## Bi in the Ag matrix (T = 550 K)
ML-DFT (r2SCAN) results
Gibbs free energy of grain boundary segregation: -0.3 eV

## C₁₇H₁₂ClNO₂ (space group P1̄)
ML-hybrid DFT (HSE06) results
estimated band gap: 3.2 eV

## TiAl(101) on Pd2Si(10−11) (Fe2P structure)
ML-r2SCAN+rVV10 results
remark: this method failed a lab check
interfacial work of separation: 3.2 J m⁻²

## P63/mmc Zr3Al3C5(0001) on P-31m BaSb2O6(11-20)
ML-r2SCAN+rVV10 with HSE06 band edges results
remark: this method failed a lab check
Schottky barrier Φ_n: 0.7 eV

## monolayer HfSe₂/Ta(111)
ML-r2SCAN+rVV10 results
unrelaxed interfacial cleavage energy: 1.9 J m⁻²

## HfZr₅N₃ (space group Cmmm)
ML-r2SCAN+rVV10 results
G: 104 GPa

## ordered SnTe₀.₅Se₀.₅ (space group R3m)
ML-r2SCAN and r2SCAN+rVV10 results
static k value: 32

## amorphous Ga22Sb13As65
an ML model of a learned potential results
volumetric mass density: 5.0 g/cm^3

## BiFeO (space group C2/m), Bi_O + O_Bi antisite pair, charge: 0
ML-r2SCAN+U results
formation energy of a close antisite pair: 3.1 eV

## Zr₇CoCu₇NiSn₈ (space group P4̄m2)
ML-DFT (r2SCAN) results
ΔH_f: -0.5 eV per atom

## Sr₃BSbN₂ (space group P2₁2₁2₁), neutral N vacancy defect, at the N-rich extreme
ML-r2SCAN+rVV10 results
E_f: 3.8 eV

## Al (space group I4₁/amd), dilute Zn dopant
ML-DFT (r2SCAN) results
solution enthalpy referenced to the pure solute element: 0.2 eV

## non-crystalline As₀.₃₉Sb₀.₂₅Se₀.₁₉Te₀.₁₇
ML-hybrid DFT (HSE06) results
remark: a learned potential made the glass
estimated electronic gap not counting tail states: 1.5 eV

## Na2Mn2Si2O7 (space group P21/c)
ML-r2SCAN+U results
m_h*: 16 m_0

## BaAg₅(112̄1)/rhombohedral GeTe(112̄0)
ML-r2SCAN+rVV10 with HSE06 band edges results
remark: this method failed a lab check
Schottky barrier Φ_n: 0.5 eV

## non-crystalline Nb₀.₆₄La₀.₁₉Lu₀.₁₇Ox
ML-r2SCAN+rVV10 results
remark: a learned potential made the glass
E_form: -3.2 eV per atom